Rough figures, taken from calculations and perturbed at random

compound & symmetry & case & method & remark & result \\
\hline
HfO2 & Pca21 & F_O-V_O pair, q = +3, polar orthorhombic & approximate HSE06 & The guest and the vacancy have formal charges of one sign, so they may repel, and be kept together only by the definition & rate-limiting migration barrier (along [0 0 1]) 0.85 eV \\
m-ZrO2 & - & complex of La on the Zr site and a Nb_Zr substitution & approximate HSE06 & the host may rearrange around La_Zr–Nb_Zr(+2); the host may rearrange around La_Zr(+2) & binding energy (positive if they attract) (Fermi level at the host's own trapped hole's level) -0.21 eV \\
wurtzite AlN & - & Ca on Al's site next to a vacancy of N & approximate HSE06 & - & transition level above valence band (-1/-2) 4.89 eV \\
theta-Al2O3 & - & vacancy of Al next to interstitial H & approximate HSE06 & - & neutral binding energy 6.62 eV \\
Hf0.5Zr0.5O2 in hafnia's polar orthorhombic form, with Hf and Zr in alternate (001) planes & - & F on O's site next to Ta on Hf's site & approximate HSE06 & - & reaction energy gain for F_O(+1) + Ta_Hf(+1) → F_O–Ta_Hf(+2) -0.19 eV \\
4H-SiC & - & B_C-V_Si complex & approximate HSE06 & B_C–v_Si(0) can rearrange into a lower defect; B_C–v_Si can rearrange into a lower defect & location of ε(+3/0) above the valence band edge 0.07 eV \\